the NbS/GaP(001) metal-semiconductor junction was studied in ML-r²SCAN, where its interfacial energy γ equals 0.41 J/m^2.
Within ML-HSE06+D3, Br3CdK (space group R-3) is found to have a formation energy from the elements of -1.36 eV/atom.
melt-quenched amorphous Ga19Ge22Se59 was studied in an ML model of a learned potential, where its mass density ρm equals 4.56 g cm⁻³.
CuTa2O6 (copper(II) tantalate) (space group P3) was studied in ML-r2SCAN+U, where its formation energy from the elements equals -2.62 eV/atom.